Surrogate-model predictions

A substitutional silicon impurity at the hafnium site adjacent to interstitial chromium in monoclinic HfO₂ [P2₁/c] was studied in surrogate HSE06, where its binding energy (Si_Hf× + Crᵢ•• -> (Si_Hf-Crᵢ)••, > 0 is attractive) equals 1.51 eV.
Within surrogate HSE06, Al on Si's site next to Sb on Si's site in alpha-quartz SiO2 [P3221] is found to have a binding energy (neutral pair from neutral constituents, > 0 is attractive) of 4.63 eV.
Within ML-HSE06, a substitutional germanium impurity at the cadmium site adjacent to a substitutional indium impurity at the cadmium site in sphalerite-type CdTe (remark: shallow levels aren't counted) is found to have a (3+/+) CTL above the VBM of 0.56 eV.
Within ML-predicted r2SCAN, zirconium interstitial migration in 3C-CSi [F4̄3m] (singly positive) is found to have a migration barrier of 1.87 eV.
A substitutional magnesium impurity at the aluminum site adjacent to interstitial chlorine in alpha-Al₂O₃ was studied in surrogate HSE06, where its binding energy (Mg_Al× + Clᵢ• -> (Mg_Al-Clᵢ)•, > 0 is attractive) equals 1.13 eV.
Within ML-predicted HSE06, C on O's site next to In on Zr's site in monoclinic ZrO2 [P21/c] (remark: shallow levels aren't counted) is found to have a (5+/3+) CTL above the VBM of 2.55 eV.
Within ML-HSE06, a substitutional germanium impurity at the silicon site adjacent to a substitutional niobium impurity at the silicon site in β-N₄Si₃ [P6₃/m] (remark: shallow levels aren't counted) is found to have a (0/-) CTL above the VBM of 4.07 eV.
A substitutional silver impurity at the aluminum site adjacent to a substitutional cadmium impurity at the aluminum site in wurtzite AlN [P6₃mc] was studied in surrogate HSE06, where its binding energy (Ag_Al′ + Cd_Al′ -> (Ag_Al-Cd_Al)′′, > 0 is attractive) equals -0.27 eV.
Interstitial chlorine adjacent to interstitial copper in wurtzite GaN was studied in ML-predicted HSE06 (remark: shallow levels aren't counted), where its (+/0) CTL above the VBM equals 2.13 eV.
A substitutional silicon impurity at the zirconium site adjacent to interstitial copper in HfO₄Zr [Pc] (atomically ordered alloy) was studied in ML-HSE06, where its binding energy (Fermi level at the host's own trapped hole's level, > 0 is attractive) equals 0.56 eV.
A substitutional copper impurity at the boron site adjacent to interstitial fluorine in cubic BN was studied in estimated HSE06 (remark: shallow levels aren't counted), where its (2-/3-) CTL below the CBM equals 1.78 eV.
Within ML-estimated HSE06, a substitutional hafnium impurity at the germanium site adjacent to a substitutional sulfur impurity at the oxygen site in quartz-type GeO₂ is found to have a binding energy (Hf_Ge• + S_O•• + h⁺ -> (Hf_Ge-S_O)••••, > 0 is attractive) of 1.46 eV.
Interstitial cobalt adjacent to interstitial chromium in c-Si was studied in estimated HSE06 (remark: shallow levels aren't counted), where its (+/0) CTL below the CBM equals 0 eV.
A substitutional arsenic impurity at the oxygen site adjacent to a substitutional antimony impurity at the indium site in bixbyite In₂O₃ was studied in estimated HSE06 (remark: shallow levels aren't counted), where its (7+/5+) CTL above the VBM equals 0.68 eV.